Surrogate-model predictions

{"formula": "P6_3/mmc Ti(0001) deposited on Fm-3m NdSe(100)", "xc": "estimated r²SCAN+rVV10", "work of separation per unit area [J m⁻²]": 2.11}
{"formula": "Pm-3m PrHg(110) deposited on Fm-3m KCl(110)", "xc": "estimated r²SCAN+rVV10", "remark": "this method failed a lab check: work of separation", "work of separation per unit area [J m⁻²]": 0.4}
{"formula": "Fm-3m Au(111) deposited on Fm-3m CaSe(100)", "xc": "estimated r²SCAN+rVV10", "remark": "this method failed a lab check: work of separation", "work of separation per unit area [J m⁻²]": 0.82}
{"formula": "P4/mmm MnPt(110) on P63/mmc MoTe2(0001)", "xc": "estimated r²SCAN+rVV10", "remark": "this method failed a lab check: work of separation", "work of separation per unit area [J m⁻²]": 1.05}
{"formula": "P6_3/mmc Ti2AlC(0001) deposited on Pnnm OsP2(010)", "xc": "estimated r²SCAN+rVV10", "remark": "this method failed a lab check: work of separation", "work of separation per unit area [J m⁻²]": 5.54}
{"formula": "P2_1/m HfSe3(001) deposited on I-4 ZnGa2Se4(100)", "xc": "estimated r²SCAN+rVV10", "work of separation per unit area [J m⁻²]": 0.19}
{"formula": "Pm-3m BaMoO3(110) on Pnma LaInO3(100)", "xc": "estimated r²SCAN+rVV10", "remark": "this method failed a lab check: work of separation", "work of separation per unit area [J m⁻²]": 2.7}
{"formula": "polar orthorhombic hafnia-structured HfO2(210)/Cu(111) interface", "xc": "estimated r²SCAN+rVV10", "remark": "this method failed a lab check: a work of adhesion's change between two substrates", "interface separation energy [J m⁻²]": 1.17}
{"formula": "P-3m1 La2O2S(01-11) on R-3m Sr2NI(10-11)", "xc": "estimated r²SCAN+rVV10", "work of separation per unit area [J m⁻²]": 0.53}
{"formula": "Fm-3m ErSb(100) deposited on Im-3m Ta(110)", "xc": "estimated r²SCAN+rVV10", "work of separation per unit area [J m⁻²]": 2.51}
{"formula": "P6/mmm YB2(11-20) deposited on R-3 MgTiO3(01-12)", "xc": "estimated r²SCAN+rVV10", "remark": "this method failed a lab check: work of separation", "work of separation per unit area [J m⁻²]": 1.62}
{"formula": "P6_422 TaSi2(10-10) deposited on P6_3/mmc CuS(0001)", "xc": "estimated r²SCAN+rVV10", "work of separation per unit area [J m⁻²]": 2.51}